Q: What does ML-DFT-HSE06 give for triclinic C₂₈H₂₈MnN₆O₁₂ (space group P1̄, triclinic)?
A: The estimated Eg is 2.83 eV.

Task: estimate the ML-DFT-HSE06 result for monoclinic CdBr₃ (space group C2/c, monoclinic).
Answer: estimated Eg 2.62 eV

Q: What does ML-GW (G0W0@r2SCAN) give for orthorhombic Cs₃Li₃La₆B₂S₁₅ (space group Cmcm, orthorhombic)?
A: The estimated Eg is 3.38 eV.

Q: What does ML-evGW0 give for β-ZrNBr?
A: The estimated Eg is 3.01 eV.

Task: estimate the ML-DFT-HSE06 result for tetragonal NaAgGa₂Te₄ (space group I4̄2m, tetragonal).
Answer: estimated Eg 0.83 eV

Task: estimate the ML-DFT-HSE06 result for trigonal FeRhTmO₆ (space group P3̄1c, trigonal) (remark: 4f levels left out).
Answer: estimated Eg 0.72 eV

Task: estimate the ML-G0W0 with spin-orbit coupling result for monoclinic Sr₂Ca₂ZrSiO₈ (space group P2₁/m, monoclinic).
Answer: estimated Eg 6.37 eV

Q: What does ML-DFT-HSE06 give for CaFe4(AsO4)2(SeO4)4 (space group Fddd)?
A: The estimated Eg is 3.55 eV.